Predictions of a model fitted to DFT for known or invented materials

Q: What does ML-r2SCAN+rVV10 give for Pnnm Pd2B(101) on I4/mmm Ba2ZrO4(001) (remark: this method failed a lab check)?
A: The work of interfacial separation is 1.08 J m-2.

Q: What does ML-r2SCAN+rVV10 give for orthorhombic Ca2SiO4(010) covered by cubic MgSc2S4(110) (remark: this method failed a lab check)?
A: The work of interfacial separation is 1.30 J m-2.

Q: What does ML-r2SCAN+rVV10 give for P63/mmc TaS2(0001) on Pna21 MgGeN2(010) (remark: this method failed a lab check)?
A: The work of interfacial separation is 0.53 J m-2.

Q: What does ML-r2SCAN+rVV10 give for monoclinic As2Se3(010) covered by tetragonal Ti5Se4(110) (remark: this method failed a lab check)?
A: The work of interfacial separation is 0.59 J m-2.

Task: estimate the ML-r2SCAN+rVV10 result for P-3m1 SrMg2Bi2(0001) on Pnma SrSnO3(010) (remark: this method failed a lab check).
Answer: work of interfacial separation 2.01 J m-2

Q: What does ML-r2SCAN+rVV10 give for tetragonal Ca4P2O(001) covered by cubic Ca3BiN(110) (remark: this method failed a lab check)?
A: The work of interfacial separation is 0.89 J m-2.

Q: What does ML-r2SCAN+rVV10 give for tetragonal MgF2(101) covered by orthorhombic GdGaO3(110) (remark: this method failed a lab check)?
A: The work of interfacial separation is 1.37 J m-2.

Q: What does ML-r2SCAN+rVV10 give for P63/mmc Ti2AlN(0001) on P63/mmc AlTi4N3(0001) (remark: this method failed a lab check)?
A: The work of interfacial separation is 5.52 J m-2.

Task: estimate the ML-r2SCAN+rVV10 result for cubic ThN(100) covered by orthorhombic CoGe2(201) (remark: this method failed a lab check).
Answer: work of interfacial separation 2.40 J m-2

Task: estimate the ML-r2SCAN+rVV10 result for C2/m Al2O3(100) on I-42m Cu2CdGeSe4(001) (remark: this method failed a lab check).
Answer: work of interfacial separation 0.41 J m-2

Q: What does ML-r2SCAN+rVV10 give for tetragonal InGaP2(112) [zincblende (110)] covered by rhombohedral NaTmS2(10-14) (remark: this method failed a lab check)?
A: The work of interfacial separation is 0.70 J m-2.

Task: estimate the ML-r2SCAN+rVV10 result for cubic Si(100) covered by cubic CdS(110) (remark: this method failed a lab check).
Answer: work of interfacial separation 1.37 J m-2

Q: What does ML-r2SCAN+rVV10 give for Pm-3m YPd3(110) on P-421m BaS3(100) (remark: this method failed a lab check)?
A: The work of interfacial separation is 2.32 J m-2.

Task: estimate the ML-r2SCAN+rVV10 result for rhombohedral Al2O3(0001) covered by cubic NdPt2(111) (remark: this method failed a lab check).
Answer: work of interfacial separation 2.47 J m-2

Task: estimate the ML-r2SCAN+rVV10 result for hexagonal Ti(0001) covered by cubic ScSb(100), coincidence cell 2 (remark: this method failed a lab check).
Answer: work of interfacial separation 2.57 J m-2

Q: What does ML-r2SCAN+rVV10 give for I4/mcm Fe2B(001) on 4H SiC(0001)A, fit 2 (remark: this method failed a lab check)?
A: The work of interfacial separation is 4.79 J m-2.

Q: What does ML-r2SCAN+rVV10 give for I4/m Ti5Te4(100) on F-43m AlSb(110) (remark: this method failed a lab check)?
A: The work of interfacial separation is 0.36 J m-2.

Q: What does ML-r2SCAN+rVV10 give for Fm-3m Cu(111) on P3121 BaZnO2(10-10) (remark: this method failed a lab check)?
A: The work of interfacial separation is 1.41 J m-2.

Q: What does ML-r2SCAN+rVV10 give for tetragonal CuInSe2(101) covered by cubic V3Sb(110) (remark: this method failed a lab check)?
A: The work of interfacial separation is 3.41 J m-2.

Q: What does ML-r2SCAN+rVV10 give for cubic HfB12(111) covered by hexagonal ScB2(10-11) (remark: this method failed a lab check)?
A: The work of interfacial separation is 4.60 J m-2.

Q: What does ML-r2SCAN+rVV10 give for cubic Ta(100) covered by hexagonal Mg(0001), coincidence cell 2 (remark: this method failed a lab check)?
A: The work of interfacial separation is 2.38 J m-2.

Task: estimate the ML-r2SCAN+rVV10 result for cubic TiN(100) covered by cubic LiI(110) (remark: this method failed a lab check).
Answer: work of interfacial separation 0.50 J m-2

Q: What does ML-r2SCAN+rVV10 give for orthorhombic LaInO3(100) covered by cubic NdPdBi(110) (remark: this method failed a lab check)?
A: The work of interfacial separation is 1.59 J m-2.

Task: estimate the ML-r2SCAN+rVV10 result for R-3c NdAlO3(11-20) on F-43m CdS(110) (remark: this method failed a lab check).
Answer: work of interfacial separation 0.82 J m-2